{"formula": "Sr", "sg": "P63/mmc", "case": "dilute Mn solute", "xc": "ML-r2SCAN meta-GGA", "heat of solution from its element [eV]": 0.94}